Estimates, from a fitted model

# ML-estimated lattice thermal conductivity [W/mK]; ML-estimated elastic modulus [GPa]; ML-estimated Debye temperature θ_D [kelvin]
CaBa0.02Mg1.98As2 (P-3m1) 4.59 92 360
CoGaLi2 9.0 78 370
LuCuSb 3.92 119 270
Ca3Mg4Cd2Sb4P2 2.25 76 290
Ge2OSe 2.17 42.9 220
CoCsS5Tl4Tm 0.75 35.0 150
Ba0.92Ru0.8Fe3.2Sb12.04 1.71 130 290
Pb0.78Sn0.22S 0.72 61 200
CeO5Se3 1.86 52 260
FeRuSb6 2.18 130 260
AsGeTe3 0.78 40.2 180
Sn2YbZn2 2.56 59 210
CuBa0.35Al0.65Te2 1.06 52 200
Ba2MgPb 1.04 33.2 150
AlV0.95Cr0.05Fe2 25.0 343 640
OReSe 20.8 188 340
ZrCo0.9Rh0.1Sb 10.8 199 390
CoPbTa 6.7 185 290
KCd4N3 3.09 85 270
EuZn1.7Cd0.3Sb2 1.37 57 200
Sn0.98Ge0.03Te 2.23 58 200
Sr7Al2Ni2Sb6P2 1.31 69 240
Bi2SrZn2 (P-3m1) 1.77 42.5 180
Mo2.05Re2.95Si3 (I4/mcm) 7.5 319 350